Properties predicted by machine learning for real and hypothetical materials.

Formula, Theory, Remark, Young's modulus [GPa]
"melt-quenched amorphous Ga-S-Hf (35 at.% S and 16 at.% Hf, balance Ga)", ML-r2SCAN+rVV10, a learned potential made the glass, 74
"melt-quenched amorphous AlSiON (39.6 at.% Al, 1.6 at.% Si, 51.2 at.% O and 7.6 at.% N)", ML-r2SCAN+rVV10, a learned potential made the glass, 171